README: all listed values are machine-learned estimates of what the stated method would give and should not be cited as calculations or measurements. Some random noise has been added.

Surrogate HSE06 | one Cr atom in an interstitial position held at a vacancy with two Ge on neighbouring lattice sites in Si (remark: all defects neutral) | binding energy of the added interstitial | 3.3 eV
Evaluating the trap binding energy (last interstitial only, all species neutral, positive if trapped) for a single Au interstitial added to the Te3V cluster in silicon with surrogate HSE06 gives about 2.2 eV.
Next is a defect pair in SiGe with Fe occupying one Ge site next to Al substituting for Ge (remark: all defects neutral), where surrogate HSE06 puts the pairwise binding energy at 0.63 eV.
Surrogate HSE06 | a defect pair in silicon with Mg at a site normally held by Si next to Ga on the Si sublattice | association energy (energy released on pairing, with all species neutral) | 0.6 eV
For interstitial N paired with substitutional Sc on the Ge site at nearest-neighbour distance in SiGe, ordered as zinc blende (the real alloy is random), the surrogate HSE06 neutral-pair binding energy (positive when the pair is more stable than its separate neutral parts) is about 2.28 eV.
Q: What is the surrogate HSE06 pair binding strength (energy by which the neutral pair lies below its separate neutral constituents) for one Au atom in an interstitial position as a nearest neighbour of interstitial H in SiGe, ordered as zinc blende (the real alloy is random)? A: 1.7 eV.
The surrogate HSE06 functional places the pair binding energy (neutral charge states, negative if unbound) for an interstitial F atom adjacent to the O_i defect in Ge (Fd-3m) at 1.32 eV.
The surrogate HSE06 data give the neutral-interstitial binding energy for a single Au interstitial added to a vacancy with three Al on neighbouring lattice sites in Ge (Fd-3m) as 4.6 eV.
With surrogate HSE06, the neutral-pair binding energy for SiGe, ordered as zinc blende (the real alloy is random) containing Au on the Si sublattice and the O_i defect as nearest neighbours is 0.6 eV.
For the defect-pair binding energy for the 1NN complex of S occupying one Si site with Fe at an interstitial site in SiGe (F-43m) (remark: all defects neutral), the surrogate HSE06 value is 0.8 eV.
Note on the As4V complex in Si (Fd-3m) after capturing the Zr_i defect: interstitial detachment energy (cost of moving the added interstitial far from the cluster, all species neutral) with surrogate HSE06 is 1.5 eV.
As for a substitutional Ca atom directly beside the Pd_i defect in Ge (Fd-3m), the neutral complex binding energy with surrogate HSE06 comes out at 1.8 eV.
The surrogate HSE06 functional places the overall binding energy for a monovacancy with one B and one Be substituted in its first shell in Si (Fd-3m) (remark: all defects neutral) at about 2.35 eV.
In this work, the binding energy (separated minus paired, all defects neutral) for Fe on a host lattice site in the first coordination shell of Mn at a site normally held by Ge in germanium at the surrogate HSE06 level is 1.6 eV.
Density functional theory with surrogate HSE06 puts the binding energy (drop in energy from two distant neutral defects to one neutral pair) for a defect pair in SiGe (F-43m) with an interstitial Co atom next to Fe at a site normally held by Si at about 1.9 eV.
